Sr2InSbO6 (P42/m), Sb vacancy
functional: ML-PBE0
remark: further charges may be stable
(0/1−) acceptor level above the valence band: 2.1 eV

monoclinic Cu2Al2Te3S (C2, no. 5), Br on the S site
functional: ML-r2SCAN+rVV10 with HSE06 band edges
remark: further charges may be stable
(0/1−) acceptor level above the valence band: 1.7 eV

IrF3 (R-3c), interstitial Cu
functional: ML-DFT-HSE06
remark: further charges may be stable
(0/1−) acceptor level above the valence band: 2.7 eV

monoclinic Ca2(C2O4)Cl2·2H2O (C2/m, no. 12), vacancy on the F sublattice
functional: ML-DFT-HSE06
remark: further charges may be stable
(0/1−) acceptor level above the valence band: 5.0 eV